Estimates, from a fitted model

Just to confirm, the room-temperature ML-estimated incompressibility of Ag4Se5Sr3 is 47 GPa. Just to confirm, the room-temperature ML-estimated incompressibility of tetragonal As2Co2Na (I4/mmm) is 49 GPa. Just to confirm, the room-temperature ML-estimated incompressibility of Os0.7Ru0.3N2 is 360 GPa. Just to confirm, the room-temperature ML-estimated incompressibility of As7V3 is 100 GPa. Just to confirm, the room-temperature ML-estimated incompressibility of CPt3 is 220 GPa. Just to confirm, the room-temperature ML-estimated incompressibility of Fe17In2 is 200 GPa. Just to confirm, the room-temperature ML-estimated incompressibility of Fe2Si0.935H0.3O4.408F1.7 is 110 GPa. Just to confirm, the room-temperature ML-estimated incompressibility of SiC1.017Co0.0135Os0.0015 is 190 GPa.